Estimates, from a fitted model

For each compound: ML-estimated E_g [eV]; ML-estimated highest Raman-active frequency [cm-1]
Cs$_{0.9}$Rb$_{0.1}$AlMo$_{2}$O$_{8}$ | 4.10 1016
strontium silver tin selenide (Sr$_{3}$Ag$_{2}$Sn$_{2}$Se$_{8}$) | 1.60 208
copper silver iodide (Cu$_{0.9}$Ag$_{0.1}$I) | 2.95 155
thallium tantalum niobium sulfide (TlTa$_{0.25}$Nb$_{0.75}$S$_{3}$) (Pnma) | 0.92 439
Na$_{2}$ZnGe$_{2}$S$_{0.4}$Se$_{5.6}$ | 2.38 364
SnAs$_{2}$Se$_{3}$O$_{3}$ | 2.11 658
BaC$_{8}$O$_{6}$F$_{4}$ | 3.90 1974
Cu2Zn0.96Cd0.04GeS4 | 2.15 390
rubidium magnesium nickel hydride (RbMg$_{2}$NiH$_{7}$) | 3.00 1838
TiSiOs2 | 0.41 325
Be2HgS3 | 2.94 606
potassium praseodymium zinc oxide (KPrZnO$_{3}$) | 3.96 609
CrAgP$_{2}$Te$_{6}$ | 0.35 431
GaAs$_{0.98}$N$_{0.02}$ | 1.27 338
PdTa2O6 | 2.14 877
mercury lead chloride (Hg$_{0.97}$Pb$_{0.03}$Cl) | 3.32 271